Calculated results with some random noise added

Task: estimate the approximate HSE06 hybrid DFT result for the La_Hf–H_i center in HfZrO4 (space group Pc) (an ordered alloy).
Answer: (+1/0) thermodynamic transition level above the valence band edge 0.69 eV

Q: What does approximate HSE06 hybrid DFT give for Ar diffusing interstitially in SnO2 (space group P42/mnm) (rutile, q = 0)?
A: The migration barrier E_m in the [0 0 1] direction is 0.2 eV.

Task: estimate the approximate HSE06 hybrid DFT result for the F_O–N_O center in ZrSiO4 (space group I41/amd).
Answer: association energy (F_O⁺¹ + N_O⁻¹ -> (F_O-N_O)⁰, positive = bound) 0.37 eV

Q: What does approximate HSE06 hybrid DFT give for the Ga_Zr defect in m-ZrO2?
A: The (0/−1) thermodynamic transition level above the valence band edge is 0.91 eV.

Task: estimate the approximate HSE06 hybrid DFT result for the Ca_Ga–Cd_Ga center in hexagonal GaN.
Answer: association energy (n-type limit, E_F = E_c, positive = bound) -0.39 eV

Task: estimate the approximate HSE06 hybrid DFT result for the Ge_Si–Vac_Si center in diamond cubic Si (space group Fd-3m).
Answer: association energy (Ge_Si⁰ + Vac_Si⁰ -> (Ge_Si-Vac_Si)⁰, positive = bound) 0.14 eV

Task: estimate the approximate r2SCAN meta-GGA result for W migration by the interstitial mechanism in InGaZnO4 (space group P2/m) (ordered crystalline, charge +6) (remark: In r2SCAN a form with the displaced host atom further from the guest, or the host further rearranged, lies up to 2.0 eV below the lowest compact form).
Answer: migration barrier E_m in the [0 1 0] direction 1.71 eV

Q: What does approximate HSE06 hybrid DFT give for Mg on B's site in BN (space group F-43m)?
A: The (+1/0) thermodynamic transition level above the valence band edge is -0.28 eV.

Q: What does approximate HSE06 hybrid DFT give for the C_Si–Ti_Si center in 4H-SiC (space group P63mc)?
A: The association energy (n-type limit, E_F = E_c, positive = bound) is 0.38 eV.

Q: What does approximate HSE06 hybrid DFT give for the La_Ca–H_i center in cubic CaF2?
A: The association energy (neutral defects, positive = bound) is 4.45 eV.

Q: What does approximate HSE06 hybrid DFT give for the N_S–Ta_W center in 2H-WS2 (space group P63/mmc)?
A: The association energy (N_S⁻¹ + Ta_W⁻¹ -> (N_S-Ta_W)⁻², positive = bound) is -0.61 eV.

Task: estimate the approximate HSE06 hybrid DFT result for the S_O–H_i center in baddeleyite-type HfO2 (remark: a level of S_O–H_i may be missing).
Answer: association energy (n-type limit, E_F = E_c, positive = bound) 0.11 eV

Q: What does approximate HSE06 hybrid DFT give for a vacancy of Te next to interstitial H in ZnTe (space group F-43m) (remark: v_Te–H_i can rearrange into a lower defect; v_Te can rearrange into a lower defect)?
A: The association energy (neutral defects, positive = bound) is 1.92 eV.

Task: estimate the approximate HSE06 hybrid DFT result for the C_Ge–N_Ge center in diamond-cubic Ge.
Answer: association energy (C_Ge⁰ + N_Ge⁻¹ + e⁻ -> (C_Ge-N_Ge)⁻², positive = bound) 0.69 eV

Q: What does approximate HSE06 hybrid DFT give for vacancy-assisted diffusion of substitutional Zr on Y sites in Y2O3 (space group Ia-3) (bixbyite, q = -2)?
A: The migration barrier in all three dimensions is 3.68 eV.

Q: What does approximate HSE06 hybrid DFT give for Ca on Ga's site next to a vacancy of O in β-Ga2O3 (space group C2/m)?
A: The association energy (neutral defects, positive = bound) is 2.43 eV.